Estimates, from a fitted model

Co₀.₉₆Fe₀.₀₁₅Ni₀.₀₂₉Sb₀.₉₅Sc₀.₀₅S₀.₉₉₆ (RT): ML-estimated nanoindentation hardness = 9 GPa
Ni₂₃Si₆ (RT): ML-estimated nanoindentation hardness = 4.4 GPa